Learned estimates of DFT results for materials that may not exist (not first-principles results):

ML-r2SCAN run on C1 Mo3 Ni3 (P6̄2m, no. 189), (101̄0) surface finished: E_vac − EF = 4.66 eV
ML-r2SCAN run on crystalline NbTiN2 on amorphous Al2O3 with 7 O/nm² between them (remark: a learned potential made the glass) finished: W_sep (unrelaxed) = 3.87 J/m^2
ML-r²SCAN+rVV10 run on amorphous As24Se43S33 (remark: a learned potential made the glass) finished: Young's modulus = 12.5 GPa
ML-r2SCAN run on Ca(TeCN)2 (C2/c), at 300 K finished: isotopically pure lattice thermal conductivity = 0.98 W/mK
ML-r2SCAN run on Ge2 N1 Ta5 Y3 (P4̄m2, no. 115) finished: ΔHf = -0.63 eV/atom
ML-r2SCAN run on In1 Mo2 N3 (Cmcm, no. 63), (010) surface finished: E_vac − EF = 3.89 eV
an ML model of a dielectric-dependent hybrid + spin-orbit coupling run on LaScₓY₁₋ₓO₃ (x = 0.25)–BiScₓIn₁₋ₓO₃ (x = 0.25) heterointerface, strained to PbTiO₃ (001) (remark: this method failed a lab check) finished: valence-band edge of LaSc₀.₂₅Y₀.₇₅O₃ above that of BiSc₀.₂₅In₀.₇₅O₃ = -0.86 eV
ML-r2SCAN run on Ca3 Fe1 Rh4 Si1 Sr4 (C2/m, no. 12) finished: ΔHf = -0.33 eV/atom
ML-r2SCAN run on NdGaO3 (R-3) finished: total (electronic + ionic) dielectric constant = 22.1
ML-HSE06 run on Ag2 Al1 Ga1 O4 (C2/m, no. 12) finished: predicted band-gap energy = 2.44 eV
ML-r2SCAN run on Lu₃Al on a-Al₂O₃, interfacial oxygen 7 nm⁻² (remark: a learned potential made the glass; this method failed a lab check) finished: effective metal work function = 3.19 eV
ML-r²SCAN+rVV10 with HSE06 band edges run on single-layer ZrSe₃/TiTe₂ interface (remark: this method failed a lab check) finished: electron Schottky barrier = 0.46 eV
ML-r2SCAN run on Na in the Al matrix (T = 900 K) finished: free energy of solute segregation to grain boundaries = -0.76 eV
ML-r2SCAN run on amorphous Co50Fe25P25 (remark: a learned potential made the glass) finished: ΔEf = -0.18 eV/atom
ML-r²SCAN+rVV10 run on TiAl(101) deposited on MgF₂(100) (remark: this method failed a lab check) finished: ideal work of separation = 0.55 J/m^2
ML-r2SCAN run on Co3 Pt1 Ti4 (I422, no. 97) finished: ΔHf = -0.45 eV/atom
ML-HSE06 run on Ag4 O3 Sb1 (R3̄m, no. 166) finished: predicted band-gap energy = 0.00 eV
ML-r²SCAN+rVV10 run on FrKGa2Cl8 (R-3) finished: effective mass of a hole (m*h) = 12.3 mₑ
ML-r²SCAN+rVV10 run on Dy2 S1 Te2 (Immm, no. 71), (010) surface finished: γ_surf = 0.50 J/m^2
ML-r2SCAN run on Ag1 Be2 S4 Sn1 (I4̄2m, no. 121) finished: bulk elastic modulus = 69 GPa
ML-HSE06 + spin-orbit coupling run on In0.5Ga0.5P/In0.1875Ga0.8125Sb on InAs(001) (remark: this method failed a lab check) finished: conduction-band edge of In₀.₁₈₇₅Ga₀.₈₁₂₅Sb above that of In₀.₅Ga₀.₅P = 0.37 eV
ML-BEEF-vdW, on RPBE's structures run on PtSi (P4/mmm), (101) surface finished: E_ads(S) from BEEF-vdW = -0.83 eV
ML-r²SCAN with HSE06's shift run on amorphous Ta73Hf20Ge7 oxide (remark: a learned potential made the glass; this method failed a lab check) finished: predicted Tauc band gap = 4.76 eV
ML-PBEsol + spin-orbit coupling run on B3 W1 (P4̄2₁m, no. 113) finished: resistivity ρ at 300 K = 29.1 μΩ·cm
ML-r²SCAN+rVV10 run on glassy Bi₀.₅₇Ge₀.₁₉Ti₀.₁₆La₀.₀₈O₁.₆₇₅ (remark: a learned potential made the glass) finished: Young's modulus = 58 GPa
ML-r²SCAN+rVV10 run on Ge1 Te3 Zr1 (Pnma, no. 62) finished: direction-averaged phonon thermal conductivity of the isotopically pure crystal at 300 K from the Boltzmann transport equation with r2SCAN = 1.66 W/mK
ML-r²SCAN+rVV10 with HSE06 band edges run on monoclinic HfSe₃(001) on a cubic GaSb(110) substrate finished: valence-band edge of HfSe₃ above that of GaSb = -0.77 eV
ML-r²SCAN+rVV10 with HSE06 band edges run on In1 Sb1 (P6₃mc, no. 186), Sb-site Te, optimal growth conditions for forming the defect (remark: further charges may be stable) finished: defect formation energy at mid-gap = 0.12 eV
ML-r2SCAN run on Ti4TaN5 (I4/m) finished: ΔHf = -1.79 eV/atom
ML-r²SCAN+rVV10 run on Rb2K2OF2 (I4/mmm) finished: effective mass of a hole (m*h) = 1.80 mₑ
ML-r2SCAN run on Cs2ThF6 (Immm) finished: bulk elastic modulus = 35.0 GPa
ML-r²SCAN+rVV10 with HSE06 band edges run on P63/mmc Ti2GaC(0001) on P63/mmc K3Sb(0001) (remark: this method failed a lab check) finished: electron Schottky barrier = -0.06 eV